At the ML-DFT-r2SCAN level, amorphous silicon zirconium scandium oxide (Si0.61Zr0.32Sc0.07O1.965) (remark: a learned potential made the glass) shows a formation energy of -3.13 eV/atom.
At the ML-DFT-r2SCAN level, amorphous SiYLaON (16.3 at.% Si, 15.5 at.% Y, 7 at.% La, 50.8 at.% O and 10.4 at.% N) (remark: a learned potential made the glass) shows a formation energy of -3.11 eV/atom.
At the ML-r²SCAN+D3 level, amorphous As39Ga5S56 (remark: a learned potential made the glass) shows a formation energy of -0.12 eV/atom.
According to ML-r²SCAN+D3, amorphous Se-Si (9 at.% Si, balance Se) (remark: a learned potential made the glass) has a formation energy of -0.04 eV/atom.
According to ML-r²SCAN+D3, amorphous Te-Si-S-Ga (36 at.% Si, 16 at.% S and 10 at.% Ga, balance Te) (remark: a learned potential made the glass) has a formation energy of -0.17 eV/atom.
At the ML-r²SCAN+D3 level, amorphous Si11Se81Te8 (remark: a learned potential made the glass) shows a formation energy of -0.06 eV/atom.
According to ML-DFT-r2SCAN, amorphous AlGaYON (16.7 at.% Al, 16.7 at.% Ga, 8.3 at.% Y, 49.5 at.% O and 8.7 at.% N) (remark: a learned potential made the glass) has a formation energy of -2.62 eV/atom.
According to ML-DFT-r2SCAN, amorphous S75Ti25 oxide (remark: a learned potential made the glass) has a formation energy of -2.16 eV/atom.
According to ML-r²SCAN+D3, amorphous Se-Ge-Ga (35 at.% Ge and 12 at.% Ga, balance Se) (remark: a learned potential made the glass) has a formation energy of -0.25 eV/atom.
At the ML-DFT-r2SCAN level, amorphous ScSiTaON (20.4 at.% Sc, 12.3 at.% Si, 4.5 at.% Ta, 55.9 at.% O and 6.9 at.% N) (remark: a learned potential made the glass) shows a formation energy of -3.08 eV/atom.
According to ML-DFT-r2SCAN, amorphous LaSiON (20 at.% La, 17.7 at.% Si, 56.1 at.% O and 6.2 at.% N) (remark: a learned potential made the glass) has a formation energy of -3.20 eV/atom.
At the ML-r²SCAN+D3 level, amorphous Ge-Se-Te-Sb (28 at.% Se, 24 at.% Te and 17 at.% Sb, balance Ge) (remark: a learned potential made the glass) shows a formation energy of -0.04 eV/atom.